About these data: all values are estimated by a machine-learned model of the named method and are neither calculated nor measured. Some random noise has been added.

Property: interfacial dopant segregation energy; system: the GdSi (FeB type)/Ge(001) interface with the Ti interstitial (remark: an idealized interface); ML-predicted r2SCAN value: -2.75 eV.
At the ML-predicted r2SCAN level, the separation energy per unit area (after relaxation, impurity kept on the side that minimizes the energy) for an overlayer of Cu(001) on TiN(001) (rock salt structure) with B at an areal density of 2.5 nm^-2 at the buried interface (remark: not checked against measurements) is 1.94 J/m².
Based on ML-predicted HSE06, the pairwise binding energy for a single Cl atom replacing S with the Bi-on-S substitution as its nearest neighbour in bulk 2H-MoS2 (remark: all defects neutral) is estimated at 0.64 eV.
The ML-predicted HSE06 result for the pair dissociation energy (energy needed to split the neutral pair into isolated neutral defects) of an extra Zr atom between lattice sites and an extra Ru atom between lattice sites side by side in silicon is about 1.3 eV.
The short answer is that the ML-predicted HSE06 binding energy (drop in energy from two distant neutral defects to one neutral pair) for the nearest-neighbour configuration of substitutional Ag on the Ti site and the Zr_Ti substitutional defect in rutile TiO2 is 0.18 eV.
The ML-predicted HSE06 data give the binding energy for a single Ge vacancy with Ba substituting for Ge as its nearest neighbour in SiGe (remark: all defects neutral) as 3.0 eV.
The short answer is that the ML-predicted HSE06 neutral-interstitial binding energy for a single N interstitial bound to the Ga4V complex in Si is about 3.7 eV.
For Ge with an extra vanadium atom between lattice sites sitting right next to W substituting for Ge, we find the ML-predicted HSE06 binding energy (drop in energy from two distant neutral defects to one neutral pair) to be 2.67 eV.
